1. Mn3RhP2 in Pmc21: ML-PBEsol estimated electronic band gap 0.0 eV
2. Ir3VSc2 in Cmmm: ML-r2SCAN estimated electronic band gap 0.0 eV